Machine-learning estimates, not calculations

Al3Sc(111) on HfO2(210) (polar orthorhombic hafnia structure) / ML-r2SCAN+rVV10 (remark: this method failed a lab check: a work of adhesion's change between two substrates) / separation work 1.43 J m-2
Re(0001)–baddeleyite-structured HfO$_{2}$(001) interface / ML-r2SCAN+rVV10 (remark: this method failed a lab check: a work of adhesion's change between two substrates) / separation work 1.6 J m-2
hexagonal Co(10$\bar{1}$0) on top of V$_{2}$C(010) / ML-r2SCAN+rVV10 / ideal work of separation (W$_{sep}$) 4.53 J m-2
Rh(111) on ZrO2(001) (tetragonal zirconia structure) / ML-r2SCAN+rVV10 (remark: this method failed a lab check: a work of adhesion's change between two substrates) / separation work 1.5 J m-2
PtGe(001) on top of CoAsS(010) / ML-r2SCAN+rVV10 (remark: this method failed a lab check: work of separation) / ideal work of separation (W$_{sep}$) 1.53 J m-2
Ru(0001)–C-terminated Ti$_{3}$AlC(001) interface / ML-r2SCAN+rVV10 (remark: this method has passed no lab check, and failed one on pairs that react) / separation work 4.51 J m-2
HfSiO$_{4}$(101) on top of BeO(10$\bar{1}$0) / ML-r2SCAN+rVV10 / ideal work of separation (W$_{sep}$) 1.06 J m-2
MgAu(110) on top of ZrC(100) / ML-r2SCAN+rVV10 / ideal work of separation (W$_{sep}$) 1.62 J m-2